Predictions of a model fitted to DFT for real and hypothetical materials:

When TcMoCsO₇ in Pmn2₁, orthorhombic is calculated with ML-HSE06, the estimated electronic band gap is 4.1 eV. When CaLaInSeS3 in Pnma is calculated with ML-HSE06, the estimated electronic band gap is 2.2 eV. We ran ML-HSE06 on BaLi₂P₂O₇ in P2₁, monoclinic and found that its estimated electronic band gap is 7.3 eV. We ran ML-GW (G0W0@HSE06) on Ta₄Sb₇Se₁₇ in P3, trigonal and found that its estimated electronic band gap is 0.5 eV. We ran ML-HSE06 on ScYBa₂S₅ in Cmc2₁, orthorhombic and found that its estimated electronic band gap is 2.5 eV. We ran ML-HSE06 on HfAg₂S₇ in C2/c, monoclinic and found that its estimated electronic band gap is 1.9 eV. We ran ML-HSE06 on Cs3Li3NdGdBr12 in R-3 (remark: 4f levels left out) and found that its estimated electronic band gap is 5.0 eV. We ran ML-HSE06 on VSbTe₂O₂ in C2/m, monoclinic and found that its estimated electronic band gap is 0.0 eV. We ran ML-HSE06 on InScMgS₄ in P4₁22, tetragonal and found that its estimated electronic band gap is 2.5 eV. When C₇H₈N₂O in P2₁, monoclinic is calculated with ML-HSE06, the estimated electronic band gap is 4.3 eV. When AgZnBa₆P₅ in P2₁2₁2₁, orthorhombic is calculated with ML-HSE06, the estimated electronic band gap is 1.4 eV. We ran ML-HSE06 on NaCsS in Pnma, orthorhombic and found that its estimated electronic band gap is 3.5 eV. When Nd(NO3)3·6H2O in P-1 is calculated with ML-DD-RSH-CAM with spin-orbit coupling (remark: 4f levels left out), the estimated electronic band gap is 8.9 eV. We ran ML-DD-RSH-CAM with spin-orbit coupling on InTcCl3F4 in C2/m and found that its estimated electronic band gap is 5.4 eV. We ran ML-HSE06 on V₃FrO₈ in P2₁/m, monoclinic and found that its estimated electronic band gap is 3.4 eV. We ran ML-HSE06 on Co2AlAs3S8 in R-3m and found that its estimated electronic band gap is 1.4 eV. We ran ML-HSE06 on SnGa₂Sc₈ in C2/m, monoclinic and found that its estimated electronic band gap is 0.0 eV. We ran ML-G0W0 with spin-orbit coupling on YAsO4 in I41/amd and found that its estimated electronic band gap is 7.2 eV. We ran ML-GW (G0W0@HSE06) on SnCdCu₂Te₄ in I-4, tetragonal and found that its estimated electronic band gap is 0.6 eV. We ran ML-GW (G0W0@r2SCAN) on VBaKS₄ in P2₁/m, monoclinic and found that its estimated electronic band gap is 3.2 eV. We ran ML-HSE06 on NiY₂F₈ in P-1, triclinic and found that its estimated electronic band gap is 6.4 eV. When K2NaHg3As3S4O8 in P2/m is calculated with ML-GW (G0W0@r2SCAN), the estimated electronic band gap is 4.2 eV. We ran ML-HSE06 on ScBiSbO₆ in P4₂nm, tetragonal and found that its estimated electronic band gap is 0.0 eV. We ran ML-HSE06 on Cr₆ScS₈ in R-3, rhombohedral and found that its estimated electronic band gap is 0.1 eV.